Estimates, from a fitted model

For each compound: ML-estimated elastic constant C12 [GPa]; ML-estimated thermal conductivity κ [W/(m K)]; ML-estimated characteristic Debye temperature [K]
Mn2.43Fe0.47Ca0.12Al1.98Ge0.45Si2.55O12: 110, 3.74, 702
Ta0.72W0.28: 170, 47.7, 281
Pr2YTaTe2O11: 56, 1.21, 348
hexagonal F2 (P63/mmc): 3.6, 2.47, 156
Mn3Nb2Ni: 72, 5.8, 411
In2NiAu: 90, 54, 217
Ti0.8Ge0.2O2: 160, 4.06, 676
MnP2: 49, 13.6, 709
AuNbGa: 150, 10.3, 288
Ca4B3Fe3CO15: 80, 4.08, 521
ZnIrP: 110, 9.0, 299
K7Pt3Cl19: 11, 0.94, 170
PF3: 3.3, 1.72, 160
cubic LiBrO3 (P213): 19, 1.43, 328
cubic TaO12 (Fm-3m): 20, 1.82, 228